Calculated results with some random noise added

| crystal | space group | system | theory | remark | result |
|---|---|---|---|---|---|
| θ-Al2O3 | - | Ga-on-Al substitution next to the Mg-on-Al substitution | approximate HSE06 | - | +1/0 ionization level above the VBM 0.18 eV |
| monoclinic HfO2 | - | Mg_Hf substitution | approximate HSE06 | the host may rearrange around Mg_Hf(+2); the host may rearrange around Mg_Hf(+1) | +2/+1 ionization level above the VBM -0.34 eV |
| HfZrO4 | Pc | complex of La on the Zr sublattice and one La atom in place of a host Zr atom at nearest-neighbour separation, an ordered alloy | approximate HSE06 | La_Zr–La_Zr(0) has rearranged away from the named sites; the host may rearrange around La_Zr–La_Zr(0) | thermodynamic 0/-2 level above the valence band 1.25 eV |